Estimates for ideal, clean interfaces

Formula & Functional & Remark & Work of separation [J/m²] \\
\hline
I4/mmm TiAl3(001) on Pnma Na2S5(011) & estimated r²SCAN+rVV10 & this method failed a lab check: work of separation & 2.4 \\
Al(111) on Ga2O3(0001) (corundum structure) & estimated r²SCAN+rVV10 & this method failed a lab check: a work of adhesion's change between two substrates & 1.7 \\
film of HfIr$_3$(100) on cubic SrZrO$_3$(100) & estimated r²SCAN+rVV10 & this method failed a lab check: work of separation & 1.9 \\
P63/mmc V2AlC(0001) on C2/c GdNbO4(110) & estimated r²SCAN+rVV10 & this method failed a lab check: work of separation & 2.1 \\
film of ErMg(100) on ferroelectric orthorhombic HfO$_2$(100) & estimated r²SCAN+rVV10 & this method failed a lab check: work of separation & 2.2 \\
film of FeNi$_3$(111) on MoSe$_2$(0001) & estimated r²SCAN+rVV10 & this method failed a lab check: work of separation & 1.3 \\
P4/mmm MnPt(001) on I4/mmm MoSi2(001) & estimated r²SCAN+rVV10 & - & 3.5 \\
O-terminated PdCoO$_2$(0001)/Mg(0001) interface & estimated r²SCAN+rVV10 & this method has passed no lab check, and failed one on pairs that react & 4.8 \\
film of Nb$_5$Se$_4$(110) on Tb(10$\bar{1}$1) & estimated r²SCAN+rVV10 & - & 2.2 \\
film of Au(111) on La$_2$O$_2$S(0001) & estimated r²SCAN+rVV10 & this method failed a lab check: work of separation & 0.8 \\
film of Ta$_3$AlC$_2$(0001) on InP(110) & estimated r²SCAN+rVV10 & this method failed a lab check: work of separation & 2.8 \\
P63/mmc AuSn(10-11) on Pm-3m ZrRu(110) & estimated r²SCAN+rVV10 & - & 2.9 \\
BaO-terminated BaTiO$_3$(001)/CuZn(110) interface & estimated r²SCAN+rVV10 & this method failed a lab check: a work of adhesion's change between two substrates & 0.7 \\
film of Pt(110) on SrHg(100) & estimated r²SCAN+rVV10 & - & 3.7 \\
film of Sb$_2$TeSe$_2$(0001) on InN(0001)A & estimated r²SCAN+rVV10 & - & 0.8 \\
film of Os(10$\bar{1}$1) on ScGe(001) & estimated r²SCAN+rVV10 & - & 4 \\
P4/nmm SnO(001) on P-4m2 AlInAs2(001) [zincblende (100)] & estimated r²SCAN+rVV10 & - & 0.3 \\
film of SiC(110) (F$\bar{4}$3m) on ZnCl$_2$(010) & estimated r²SCAN+rVV10 & - & 1.2 \\
film of LaMg$_3$(110) on CdTe(110) & estimated r²SCAN+rVV10 & this method failed a lab check: work of separation & 1.2 \\
film of Sc$_2$C(0001) on SrHfO$_3$(010) & estimated r²SCAN+rVV10 & this method failed a lab check: work of separation & 1.7 \\
film of Pb(100) on Dy$_2$O$_2$Te(102) & estimated r²SCAN+rVV10 & this method failed a lab check: work of separation & 0.6 \\
film of ScPd$_3$(111) on Ac(100) & estimated r²SCAN+rVV10 & - & 2.7 \\
film of Ru$_4$Si$_3$(001) on Ni(111) & estimated r²SCAN+rVV10 & - & 4 \\
film of Ni$_5$Ge$_3$(100) on TaON(11$\bar{1}$) & estimated r²SCAN+rVV10 & this method failed a lab check: work of separation & 1.8 \\
film of Ga$_2$Te$_5$(100) on TlBiS$_2$(0001) & estimated r²SCAN+rVV10 & - & 0.2 \\
film of ScB$_2$(11$\bar{2}$0) on NbAs(001) & estimated r²SCAN+rVV10 & - & 4.6 \\
film of FePd(101) on BaHBr(001) & estimated r²SCAN+rVV10 & this method failed a lab check: work of separation & 0.6 \\
P-31m CdAs2O6(10-10) on R-3c Ga2O3(10-11) & estimated r²SCAN+rVV10 & - & 1.2 \\
Pb(111) on Al2O3(11−20) (corundum structure) & estimated r²SCAN+rVV10 & this method failed a lab check: a work of adhesion's change between two substrates & 0.5 \\
film of Ti$_3$InN(100) on KSmS$_2$(10$\bar{1}$4) & estimated r²SCAN+rVV10 & this method failed a lab check: work of separation & 1.6 \\
CoSi$_2$(110)/CoAl(110) interface & estimated r²SCAN+rVV10 & this method has passed no lab check, and failed one on pairs that react & 3.8 \\
film of MoB$_2$(01$\bar{1}$2) on CuBS$_2$(110) & estimated r²SCAN+rVV10 & this method failed a lab check: work of separation & 1.7 \\